Values estimated by a neural network for known or invented materials (not simulated directly)

With ML-r²SCAN with HSE06 band edges, we obtain for a Si-site vacancy (V_{Si}) in rhombohedral C2 Li1 Si2 (No. 166) (remark: further charges may be stable) an acceptor level (0/-) above Ev of 0.92 eV.
Calculations on a S-site vacancy (V_{S}) in trigonal Ba1 O2 S2 Sr1 Zn2 (No. 156) with ML-r²SCAN with HSE06 band edges (remark: further charges may be stable) yield an acceptor level (0/-) above Ev of 3.35 eV.
Calculations on C on O's site in Ge16H6O8Pb2 (C2/m) with ML-r²SCAN+rVV10 with HSE06 band edges (remark: further charges may be stable) yield an acceptor level (0/-) above Ev of 0.45 eV.
Calculations on Ti at the Nb position (Ti_{Nb}) in monoclinic double perovskite Sr₂InNbO₆ with ML-r²SCAN with HSE06 band edges (remark: further charges may be stable) yield an acceptor level (0/-) above Ev of 1.14 eV.
Calculations on vanadium at the Ge position in tetragonal GeS₂ (germanium disulphide) (No. 142) with ML-r²SCAN+rVV10 with HSE06 band edges (remark: further charges may be stable) yield an acceptor level (0/-) above Ev of 2.15 eV.
With ML-r²SCAN+rVV10 with HSE06 band edges, we obtain for Li at the Sr position (Li_{Sr}) in rhombohedral Cd1 Se1 Sr1 Te1 (No. 160) (remark: further charges may be stable) an acceptor level (0/-) above Ev of 0.15 eV.
With ML-r²SCAN with HSE06 band edges, we obtain for Sc on Au's site in ScAuO3 (Pnma) (remark: further charges may be stable) an acceptor level (0/-) above Ev of 2.39 eV.
With ML-r²SCAN+rVV10 with HSE06 band edges, we obtain for Rh on As's site in Ba3As4 (Fdd2) (remark: further charges may be stable) an acceptor level (0/-) above Ev of 0.75 eV.
With ML-HSE, we obtain for a Be antisite on the vanadium site (Be_{V}) in monoclinic Be₂V₂O₇ (beryllium vanadium oxide) (No. 14) (remark: further charges may be stable) an acceptor level (0/-) above Ev of 2.78 eV.
With ML-HSE, we obtain for K at the Ba position (K_{Ba}) in orthorhombic BaAl₄O₇ (barium aluminum oxide) (No. 31) (remark: further charges may be stable) an acceptor level (0/-) above Ev of 0.82 eV.
Calculations on an Y-site vacancy (V_{Y}) in orthorhombic Au₃YO₆ (gold yttrium oxide) (No. 21) with ML-r²SCAN with HSE06 band edges (remark: further charges may be stable) yield an acceptor level (0/-) above Ev of 0.79 eV.
With ML-r²SCAN with HSE06 band edges, we obtain for a N self-interstitial (Nᵢ) in orthorhombic Ac₂InN₃ (actinium indium nitride) (No. 62) (remark: further charges may be stable) an acceptor level (0/-) above Ev of 1.19 eV.
Calculations on Li at the Zn position (Li_{Zn}) in tetragonal Ca4 Hg1 S10 Zn1 Zr2 (No. 122) with ML-r²SCAN with HSE06 band edges (remark: further charges may be stable) yield an acceptor level (0/-) above Ev of 0.24 eV.
Calculations on a Rb-site vacancy (V_{Rb}) in rhombohedral Rb2 S2 Sb1 Se2 Y1 (No. 166) with ML-r²SCAN+rVV10 with HSE06 band edges (remark: further charges may be stable) yield an acceptor level (0/-) above Ev of 0.06 eV.
With ML-HSE, we obtain for an Ag-site vacancy (V_{Ag}) in monoclinic Ag3 Br3 Hg3 Se2 Te1 (No. 11) (remark: further charges may be stable) an acceptor level (0/-) above Ev of 0.17 eV.
Calculations on a Be-site vacancy (V_{Be}) in hexagonal PbBe₃Al₂O₇ (lead beryllium aluminum oxide) (No. 186) with ML-r²SCAN with HSE06 band edges (remark: further charges may be stable) yield an acceptor level (0/-) above Ev of 0.97 eV.
Calculations on Zn on N's site in ZnZrN2 (P3m1) with ML-r²SCAN with HSE06 band edges (remark: further charges may be stable) yield an acceptor level (0/-) above Ev of 2.30 eV.
Calculations on Ga at the C position (Ga_{C}) in cubic C27 Ge1 Si26 (No. 216) with ML-r²SCAN with HSE06 band edges (remark: further charges may be stable) yield an acceptor level (0/-) above Ev of 1.88 eV.
With ML-r²SCAN+rVV10 with HSE06 band edges, we obtain for N at the S position (N_{S}) in cubic SrS (strontium monosulfide) (No. 225) (remark: further charges may be stable) an acceptor level (0/-) above Ev of 1.84 eV.
With ML-r²SCAN with HSE06 band edges, we obtain for Li at the Mg position (Li_{Mg}) in trigonal CaMg₂P₂ (calcium magnesium phosphide) (No. 164) (remark: further charges may be stable) an acceptor level (0/-) above Ev of 0.07 eV.
With ML-HSE, we obtain for a N-site vacancy (V_{N}) in monoclinic InAl₂N₃ (indium aluminum nitride) (No. 9) (remark: further charges may be stable) an acceptor level (0/-) above Ev of 3.45 eV.
Calculations on Li at the Zn position (Li_{Zn}) in monoclinic As2 Ba1 O8 Zn2 (No. 14) with ML-r²SCAN with HSE06 band edges (remark: further charges may be stable) yield an acceptor level (0/-) above Ev of 1.79 eV.
With ML-HSE, we obtain for Sn at the Ba position (Sn_{Ba}) in trigonal Ba-Mg-Bi compound BaMg₅Bi₄ (No. 164) (remark: further charges may be stable) an acceptor level (0/-) above Ev of 0.58 eV.
With ML-DD-RSH-CAM, we obtain for Co at the Zn position (Co_{Zn}) in tetragonal MgZnTe₂ (magnesium zinc telluride) (No. 115) (remark: further charges may be stable) an acceptor level (0/-) above Ev of 2.32 eV.